At the ML-r2SCAN, from the Fermi surface level, Ba2YCu4Ge4 (space group #121) shows a mean plasma frequency of 3.0 eV.

According to ML-r²SCAN, the (011) LaAl4Si2 surface (space group #65) has a work function Φ of 3.9 eV.

According to ML-r²SCAN, Si-Se-Te glass (31 at.% Se and 20 at.% Te, balance Si) (remark: a learned potential made the glass) has a zero-frequency dielectric constant of 9.

According to ML-r2SCAN with HSE06 band edges, the zirconium carbide/6H-SiC (000-1) metal-semiconductor junction (remark: this method failed a lab check) has an n-type Schottky barrier of 1.5 eV.

According to ML-r²SCAN, CoNi4AsTe2 (space group #166) has a predicted energy gap of 0.0 eV.

According to ML-r2SCAN+rVV10 with HSE06 band edges, the interface between palladium (001) and tantalum pentoxide (110) (B-type pentoxide type) has an n-type Schottky barrier of 2.3 eV.

At the ML-HSE06 level, F on O's site in ZnAs2O4 (space group P21/c) (remark: further charges may be stable) shows a charge-state transition level (0/-) referenced to the VBM of 3.6 eV.

At the ML-r2SCAN+rVV10 level, monolayer SnS2 on Os(10-10) shows a work of adhesion W_adh for rigid separation of 6.8 J/m^2.

At the ML-r²SCAN level, HfOs on ZnO(0001) shows an energy per unit interface area of -1.3 J/m^2.

According to ML-r2SCAN+rVV10 with HSE06 band edges, a cuprous oxide (110) [Pn-3m]/rubidium hydride (110) [Fm-3m] stack has a band offset VBM(Cu2O) − VBM(RbH) of 1.3 eV.

At the ML-r²SCAN level, Sr2PdPoO6 (space group #139) shows a me* of 0.5 m_0.

According to ML-r2SCAN+U, YCoNiF8 (space group #6) (remark: without LO-TO splitting) has a highest optical phonon frequency at Γ of 595 1/cm.